Surrogate-model predictions

Crystal & Functional & Remark & Work of separation (WoS) [J m⁻²] \\
\hline
dysprosium oxytelluride (101) covered by tungsten disilicide (001) & surrogate r²SCAN+rVV10 & this method failed a lab check: work of separation & 1.43 \\
bismuth sulfide (100) covered by CoPt(100) & surrogate r²SCAN+rVV10 & this method failed a lab check: work of separation & 1.8 \\